ML estimates:

ML-r2SCAN+rVV10 predicts that Mn2Se3 in R-3, No. 148 has a net spin moment of 1.510 μB per atom.